| Formula | Functional | Interface energy [J/m²] |
|---|---|---|
| CuAl2/c-BN(110) metal-semiconductor junction | ML-r²SCAN | 3.0 |
| TiSi/InP(001) metal-semiconductor junction | ML-r²SCAN | 0.5 |